# Machine-learning estimates for possibly hypothetical materials

ML-HSE run on monoclinic Cd2MgWO6 [P21/c], Cd_Mg center (remark: further charges may be stable) finished: charge-state transition level (0/+) referenced to the VBM = 0.76 eV
ML-r²SCAN run on PdHf2Cu [Cmmm] finished: formation energy from the elements = -0.35 eV/atom
an ML model of the study of a defect (r²SCAN, against HSE06's band edges, with one trapped carrier's self-interaction removed) run on trigonal ordered Ba0.125Ca0.875S [P3m1], K_Ba center (remark: further charges may be stable) finished: ΔHf of the defect at EF = E_VBM + Eg/2 in its most favorable growth limit = -0.61 eV
ML-RPBE run on stannite Ag2ZnSnTe4(001) slab finished: DFT-RPBE adsorption energy E_ads of H = 1.14 eV
ML-r²SCAN+rVV10 run on Pm-3m YZn(110) on P4/mmm FePd(100), fit 3 (remark: this method failed a lab check) finished: ideal work of separation = 3.50 J m⁻²
ML-r²SCAN with HSE06 band edges run on orthorhombic strontium lutetium oxide [Pnma], N_O center, in the growth that favours it most (remark: further charges may be stable) finished: formation energy for EF in the middle of the band gap = 1.37 eV
ML-r²SCAN run on Na4Zr2Si3O12 [P2/c], at 300 K finished: monoisotopic lattice thermal conductivity = 1.44 W/mK
an ML model of a dielectric-dependent hybrid + SOC run on β-Al0.75In0.5Ga0.75O3/β-In0.25Ga1.75O3 interface grown on β-AlIn0.25Ga0.75O3(010) (remark: this method failed a lab check) finished: valence band offset ΔEv (positive if lower in β-In0.25Ga1.75O3) = 0.09 eV
ML-r²SCAN+rVV10 run on triclinic VP2O4Cl7(011) slab [P-1] finished: ionization potential = 7.77 eV
ML-r²SCAN run on PtSe [P42/m], neutral Pt vacancy, Pt-rich finished: E_f = 1.89 eV
ML-r²SCAN run on melt-quenched amorphous Co-B-P (22 at.% B and 20 at.% P, balance Co) (remark: a learned potential made the glass) finished: gravimetric density = 7.26 g cm⁻³
ML-r²SCAN run on PdHgSn [F-43m] finished: G-modulus = 16.1 GPa
ML-GGA-PBEsol run on tetragonal RuTh2N4 [I4/mmm] finished: predicted VBM–CBM gap = 0.00 eV
ML-r²SCAN+rVV10 run on BL Ta2S3 (remark: this method failed a lab check) finished: W_sep = 0.368 J m⁻²
ML-HSE run on orthorhombic BaMgMoO5 [P212121] finished: ε∞ = 3.52
ML-r²SCAN run on amorphous SiO2/HfO2 stack with a layer of bismuth oxide at a cation areal density of 10.9×10¹⁴ cm⁻² (remark: a learned potential made the glass; this method failed a lab check; the HfO2 is largely crystalline) finished: gate threshold voltage shift = -0.719 V
ML-r²SCAN run on amorphous SiO2/HfO2 with an oxide layer of Ta, at 10.9×10¹⁴ cations/cm² (remark: a learned potential made the glass; this method failed a lab check; the HfO2 is largely crystalline) finished: gate threshold voltage shift = -0.220 V
ML-r²SCAN+U run on triclinic NiMnB2O5 [P-1] finished: effective mass of electrons = 14.8 m_0
ML-r²SCAN+rVV10 run on monoclinic Cr2Cu8Hg6Se13 [C2/c] finished: G-modulus = 13.7 GPa
ML-r²SCAN+rVV10 with HSE06 band edges run on Pnma CaSnO3(010) on Cmcm La3TaO7(110) finished: valence band offset ΔEv (positive if lower in La3TaO7) = -0.97 eV
ML-r²SCAN run on Mo3Ru–a-SiO2 interface (remark: a learned potential made the glass) finished: unrelaxed Wad = 1.61 J m⁻²
ML-r²SCAN run on melt-quenched amorphous Si24.1B9.6Zr4.6O41.3N20.4 (remark: a learned potential made the glass) finished: static k value = 6.34
ML-r²SCAN+rVV10 run on monolayer α-In2Se3 (octahedral In down) on Rh(100) finished: work per unit area to rigidly separate the interface = 3.63 J m⁻²
ML-r²SCAN+rVV10 run on melt-quenched amorphous tin indium niobium oxide (Sn0.69In0.21Nb0.1O1.945) (remark: a learned potential made the glass) finished: energy of formation ΔEf = -1.88 eV/atom
ML-r²SCAN+rVV10 run on rhombohedral Ni3C(01-12) deposited on monoclinic Ca3WO6(010) (remark: this method failed a lab check) finished: ideal work of separation = 1.83 J m⁻²
ML-r²SCAN run on monoclinic LiYb2TaN4 [P21/m] finished: formation energy from the elements = -1.40 eV/atom
an ML model of the study of adsorption in HSE06 (starting from r²SCAN's structures) run on triclinic Ta5Ge3C(01-1) slab [P-1] finished: chlorine adsorption energy calculated with the HSE06 hybrid functional = -2.11 eV
ML-r²SCAN+rVV10 with HSE06 band edges run on cubic CdF2(111) covered by monoclinic TaAs2(20-1) (remark: this method failed a lab check) finished: n-SBH = 0.45 eV
ML-r²SCAN run on tetragonal TiPd8Zn7 [P4/mmm] finished: predicted VBM–CBM gap = 0.00 eV
ML-r²SCAN+rVV10 with HSE06 band edges run on hexagonal GaS(0001) on top of cubic SiC2N4(110) finished: valence band offset ΔEv (positive if lower in SiC2N4) = 1.52 eV
ML-r²SCAN+rVV10 run on triclinic Hf4In4Sb3N [P-1] finished: predicted VBM–CBM gap = 0.00 eV
ML-r²SCAN with HSE06 band edges run on tetragonal strontium magnesium tungstate [I4/m], Nb_O center (remark: further charges may be stable) finished: charge-state transition level (-/0) referenced to the VBM = 3.66 eV